Estimated by a model fitted to DFT

formula; space group; case; method; result
rutile TiO2; P42/mnm; F on O's site next to Mg on Ti's site; ML-estimated DFT-HSE06; pair binding energy ((F_O-Mg_Ti)¹⁻ from F_O¹⁺ + Mg_Ti²⁻, energy cost of separating the pair) 0.23 eV
h-BN; P63/mmc; vacancy of N next to interstitial Li; ML-estimated DFT-HSE06; pair binding energy (neutral pair from neutral constituents, energy cost of separating the pair) 3.8 eV